{"compound": "Ba10Ca5Se12O3", "space_group": "P-1", "method": "ML-r2SCAN+rVV10", "vibrational free energy (50 K) [meV/atom]": 23.6}
{"compound": "SnK₂Sb", "space_group": "Pbcm, orthorhombic", "method": "ML-r2SCAN", "vibrational free energy (50 K) [meV/atom]": 15.7}
{"compound": "AlHo₃O₆", "space_group": "R3̄, rhombohedral", "method": "ML-r2SCAN", "vibrational free energy (50 K) [meV/atom]": 64.7}
{"compound": "AgNiF₄", "space_group": "I4/mcm, tetragonal", "method": "ML-r2SCAN", "vibrational free energy (50 K) [meV/atom]": 46.2}
{"compound": "CoNaCs₂O₄", "space_group": "P2₁/m, monoclinic", "method": "ML-r2SCAN+U", "vibrational free energy (50 K) [meV/atom]": 47.5}
{"compound": "Bi₂Te₂Se", "space_group": "R3m, rhombohedral", "method": "ML-r2SCAN+rVV10", "vibrational free energy (50 K) [meV/atom]": 14.0}
{"compound": "Ga₂Mn₃Ge", "space_group": "Cmmm, orthorhombic", "method": "ML-r2SCAN", "vibrational free energy (50 K) [meV/atom]": 31.3}
{"compound": "FeAgP₂O₇", "space_group": "P2₁/c, monoclinic", "method": "ML-r2SCAN+U", "vibrational free energy (50 K) [meV/atom]": 87.2}
{"compound": "Hg₂CdZn₃MgS₇", "space_group": "Pc, monoclinic", "method": "ML-r2SCAN", "vibrational free energy (50 K) [meV/atom]": 34.6}
{"compound": "zinc diselenite", "space_group": "C2/c, monoclinic", "method": "ML-r2SCAN+rVV10", "vibrational free energy (50 K) [meV/atom]": 64.5}
{"compound": "NiLaBaSe₂S", "space_group": "Cmcm, orthorhombic", "method": "ML-r2SCAN+rVV10", "vibrational free energy (50 K) [meV/atom]": 24.1}
{"compound": "Mg2P2Te6", "space_group": "R-3", "method": "ML-r2SCAN+rVV10", "vibrational free energy (50 K) [meV/atom]": 28.8}
{"compound": "CrTlO₄", "space_group": "C222₁, orthorhombic", "method": "ML-r2SCAN+U", "vibrational free energy (50 K) [meV/atom]": 65.5}
{"compound": "Sn₃Sb₄O₆F₆", "space_group": "R3, rhombohedral", "method": "ML-r2SCAN+U", "vibrational free energy (50 K) [meV/atom]": 46.8}
{"compound": "In2Mn2O7", "space_group": "Fd-3m", "method": "ML-r2SCAN+U", "vibrational free energy (50 K) [meV/atom]": 70.3}
{"compound": "Sr7Zr(ScO3)6", "space_group": "I-43m", "method": "ML-r2SCAN", "vibrational free energy (50 K) [meV/atom]": 56.0}
{"compound": "Ba6PdSe5", "space_group": "C2/m", "method": "ML-r2SCAN+rVV10", "vibrational free energy (50 K) [meV/atom]": 15.7}
{"compound": "KInSiS4", "space_group": "P21", "method": "ML-r2SCAN+rVV10", "vibrational free energy (50 K) [meV/atom]": 41.1}
{"compound": "InWB", "space_group": "Cmcm, orthorhombic", "method": "ML-r2SCAN", "vibrational free energy (50 K) [meV/atom]": 50.8}
{"compound": "HgK₄H₆", "space_group": "P4/mnc, tetragonal", "method": "ML-r2SCAN+rVV10", "vibrational free energy (50 K) [meV/atom]": 88.8}
{"compound": "YOF", "space_group": "P63/mmc", "method": "ML-r2SCAN", "vibrational free energy (50 K) [meV/atom]": 56.1}
{"compound": "HgMn₃Ba₈S₁₂", "space_group": "P1, triclinic", "method": "ML-r2SCAN", "vibrational free energy (50 K) [meV/atom]": 26.9}
{"compound": "CaI₂O₄", "space_group": "Ccce, orthorhombic", "method": "ML-r2SCAN+rVV10", "vibrational free energy (50 K) [meV/atom]": 53.4}
{"compound": "Ta₃Ca₂N₆", "space_group": "P3̄1m, trigonal", "method": "ML-r2SCAN", "vibrational free energy (50 K) [meV/atom]": 65.2}